Ti4MnPd (No. 123), Pd–Mn exchange defect, charge: 0 by ML-r2SCAN → formation energy of a close antisite pair 0.10 eV
Ba4In2O (No. 141), Ba–In exchange defect, charge: 0 by ML-r2SCAN → formation energy of a close antisite pair 2.05 eV
Pd2Ag3Zn (No. 123), Zn–Pd exchange defect, charge: 0 by ML-r2SCAN → formation energy of a close antisite pair 0.40 eV
YMgGa4 (No. 71), Ga–Mg exchange defect, charge: 0 by ML-r2SCAN → formation energy of a close antisite pair 0.77 eV
CaLaV6Cr4Pd2 (No. 12), Pd–Ca exchange defect, charge: 0 by ML-r2SCAN → formation energy of a close antisite pair 1.84 eV
Ir2Pd9 (No. 14), Pd–Ir exchange defect, charge: 0 by ML-r2SCAN → formation energy of a close antisite pair -0.11 eV
WP2Se7 (No. 5), Se–P exchange defect, charge: 0 by ML-r²SCAN+rVV10 → formation energy of a close antisite pair 2.20 eV
KSr3In2P9 (No. 15), Sr–In exchange defect, charge: 0 by ML-r²SCAN+rVV10 → formation energy of a close antisite pair 2.07 eV
MgZn4InGaO8 (No. 160), In–Mg exchange defect, charge: 0 by ML-r2SCAN → formation energy of a close antisite pair -0.19 eV
HfAl2 (No. 180), Al–Hf exchange defect, charge: 0 by ML-r2SCAN → formation energy of a close antisite pair 2.52 eV
TcCuAl2 (Fm-3m), Cu and Tc on each other's sites, charge: 0 by ML-r2SCAN → formation energy of a close antisite pair 0.47 eV
thortveitite-type indium pyrosilicate, In–Si exchange defect, charge: 0 by ML-r2SCAN → formation energy of a close antisite pair 4.39 eV